ML-DFT-r2SCAN predicts that Au1 In2 Ir2 Y3 Zn1 (Amm2) has a negative ratio of transverse to axial strain of 0.35.
ML-r2SCAN+rVV10 predicts that Bi3 Fe1 Y2 (P-3m1) has a negative ratio of transverse to axial strain of 0.29.
ML-DFT-r2SCAN gives Bi4 La1 Sc3 Se4 (P-1) a negative ratio of transverse to axial strain of 0.28.
ML-DFT-r2SCAN predicts that Al4 In1 Y5 (P4/mmm) has a negative ratio of transverse to axial strain of 0.27.
ML-DFT-r2SCAN gives Ca1 Rh3 Si1 Sn1 (P-6m2) a negative ratio of transverse to axial strain of 0.29.
ML-DFT-r2SCAN predicts that Ir2 S6 Sc1 (P-31m) has a negative ratio of transverse to axial strain of 0.33.
ML-r2SCAN+rVV10 predicts that anti-PbCl2-type Rb₂S has a negative ratio of transverse to axial strain of 0.31.
ML-r2SCAN+rVV10 gives As4 Fe2 Se1 (R-3m) a negative ratio of transverse to axial strain of 0.23.
ML-DFT-r2SCAN predicts that As3 Dy6 Ga10 Ru3 Ti8 (P4/mmm) has a negative ratio of transverse to axial strain of 0.25.
ML-DFT-r2SCAN gives Fr1 Li1 Po1 (P4/nmm) a negative ratio of transverse to axial strain of 0.27.
ML-DFT-r2SCAN predicts that BaGaSi (P63/mmc) has a negative ratio of transverse to axial strain of 0.18.
ML-r2SCAN+rVV10 gives Bi8 Fe3 Hf1 In3 (R-3m) a negative ratio of transverse to axial strain of 0.32.
ML-DFT-r2SCAN gives Ag3 La4 Zn1 (P-62m) a negative ratio of transverse to axial strain of 0.37.
ML-DFT-r2SCAN gives Ga1 Mo1 N1 O5 Sr2 (Cc) a negative ratio of transverse to axial strain of 0.30.
ML-DFT-r2SCAN predicts that Ir2 Ni3 Zn1 (P4/mmm) has a negative ratio of transverse to axial strain of 0.30.
ML-DFT-r2SCAN gives Ti2Ir2Cu2InAl (P-4m2) a negative ratio of transverse to axial strain of 0.37.